Surrogate-model predictions

{"compound": "orthorhombic PtSi (101) grown on cubic SrF2 (111)", "method": "surrogate r2SCAN+rVV10", "remark": "this method failed a lab check: work of separation", "work of separation (WoS) [J/m2]": 0.56}
{"compound": "orthorhombic ScGe (111) grown on tetragonal BaSrTi2O6 (100) [perovskite (110)]", "method": "surrogate r2SCAN+rVV10", "remark": "this method failed a lab check: work of separation", "work of separation (WoS) [J/m2]": 1.81}
{"compound": "orthorhombic FeAl6 (001) grown on cubic CoSi2 (111)", "method": "surrogate r2SCAN+rVV10", "work of separation (WoS) [J/m2]": 2.82}
{"compound": "P4/mcc TaTe4(100) on Fm-3m Pd(110)", "method": "surrogate r2SCAN+rVV10", "work of separation (WoS) [J/m2]": 2.42}
{"compound": "cubic SnF3 (100) grown on cubic NaCl (100)", "method": "surrogate r2SCAN+rVV10", "work of separation (WoS) [J/m2]": 0.31}
{"compound": "D022 NbGa3 (001) grown on tetragonal TiAl (110)", "method": "surrogate r2SCAN+rVV10", "work of separation (WoS) [J/m2]": 3.05}
{"compound": "β-Ta2N (10-10) grown on rhombohedral AgScO2 (01-12)", "method": "surrogate r2SCAN+rVV10", "remark": "this method failed a lab check: work of separation", "work of separation (WoS) [J/m2]": 2.53}
{"compound": "bcc V (110) grown on monoclinic In2Ge2O7 (010)", "method": "surrogate r2SCAN+rVV10", "remark": "this method failed a lab check: work of separation", "work of separation (WoS) [J/m2]": 3.06}
{"compound": "cubic HfN (100) grown on orthorhombic AuSn4 (010)", "method": "surrogate r2SCAN+rVV10", "work of separation (WoS) [J/m2]": 1.49}
{"compound": "Ni (001)/Nb2O5 (111) interface", "method": "surrogate r2SCAN+rVV10", "remark": "this method failed a lab check: a work of adhesion's change between two substrates", "interfacial cleavage energy [J/m2]": 1.71}
{"compound": "bcc Na (110) grown on tetragonal CoSn2 (101)", "method": "surrogate r2SCAN+rVV10", "work of separation (WoS) [J/m2]": 1.03}
{"compound": "P4/mmm NbIr(100) on P-3m1 BaMg2Sb2(10-11)", "method": "surrogate r2SCAN+rVV10", "remark": "this method failed a lab check: work of separation", "work of separation (WoS) [J/m2]": 2.25}
{"compound": "Cmcm TaB(111) on I4/mcm CsN3(110)", "method": "surrogate r2SCAN+rVV10", "remark": "this method failed a lab check: work of separation", "work of separation (WoS) [J/m2]": 0.35}
{"compound": "Cd (0001)/N-terminated Ti3AlN (111) interface", "method": "surrogate r2SCAN+rVV10", "remark": "this method has passed no lab check, and failed one on pairs that react", "interfacial cleavage energy [J/m2]": 1.5}
{"compound": "monoclinic TaSb2 (20-1) grown on CsCl-type TmTl (110)", "method": "surrogate r2SCAN+rVV10", "work of separation (WoS) [J/m2]": 1.79}
{"compound": "hexagonal Re (10-11) grown on CrB-type NiB (111)", "method": "surrogate r2SCAN+rVV10", "work of separation (WoS) [J/m2]": 5.32}
{"compound": "tetragonal Cr5B3 (101) grown on cubic LuPd (111)", "method": "surrogate r2SCAN+rVV10", "work of separation (WoS) [J/m2]": 3.59}
{"compound": "Na(110) on TaN-ended Ta2N(−12−11) (ε-Fe2N structure)", "method": "surrogate r2SCAN+rVV10", "remark": "this method has passed no lab check, and failed one on pairs that react", "interfacial cleavage energy [J/m2]": 1.21}
{"compound": "tetragonal Pd4S (001) grown on tetragonal Zr9S2 (001)", "method": "surrogate r2SCAN+rVV10", "work of separation (WoS) [J/m2]": 5.25}
{"compound": "L12 CuAu3 (110) grown on tetragonal TaO2 (100)", "method": "surrogate r2SCAN+rVV10", "work of separation (WoS) [J/m2]": 0.99}
{"compound": "hexagonal Mo2GaC (10-12) grown on bcc Cr (100)", "method": "surrogate r2SCAN+rVV10", "work of separation (WoS) [J/m2]": 4.05}
{"compound": "C2/m Pt3Si(10-1) on Pa-3 CuS2(110)", "method": "surrogate r2SCAN+rVV10", "work of separation (WoS) [J/m2]": 1.67}
{"compound": "orthorhombic RbO (001) grown on tetragonal Cu2HgSiTe4 (110)", "method": "surrogate r2SCAN+rVV10", "work of separation (WoS) [J/m2]": 0.47}
{"compound": "B2 TiRe (110) grown on orthorhombic Ir3Si4 (100)", "method": "surrogate r2SCAN+rVV10", "work of separation (WoS) [J/m2]": 4.34}
{"compound": "antifluorite Na2Te (111) grown on tetragonal Cu2ZnSiTe4 (110)", "method": "surrogate r2SCAN+rVV10", "work of separation (WoS) [J/m2]": 0.43}
{"compound": "tetragonal CuGaTe2 (110) grown on tetragonal AgInSe2 (110)", "method": "surrogate r2SCAN+rVV10", "work of separation (WoS) [J/m2]": 0.93}
{"compound": "cubic YZn (110) grown on orthorhombic FeAl3Si2 (001)", "method": "surrogate r2SCAN+rVV10", "work of separation (WoS) [J/m2]": 3.11}
{"compound": "4H-CdBr2 (0001) grown on tetragonal Li2CN2 (101)", "method": "surrogate r2SCAN+rVV10", "work of separation (WoS) [J/m2]": 0.27}
{"compound": "trigonal Ti6O (0001) grown on hexagonal MgB2 (0001)", "method": "surrogate r2SCAN+rVV10", "work of separation (WoS) [J/m2]": 8.38}
{"compound": "P4/mbm Nb3B2(100) on R-3m NaScO2(10-14)", "method": "surrogate r2SCAN+rVV10", "remark": "this method failed a lab check: work of separation", "work of separation (WoS) [J/m2]": 1.68}
{"compound": "D0a TaNi3 (100) grown on tetragonal Sn (101)", "method": "surrogate r2SCAN+rVV10", "work of separation (WoS) [J/m2]": 2.85}
{"compound": "hexagonal ZrNi3 (0001) grown on orthorhombic AlInN2 (100) [wurtzite (11-20)]", "method": "surrogate r2SCAN+rVV10", "remark": "this method failed a lab check: work of separation", "work of separation (WoS) [J/m2]": 2.68}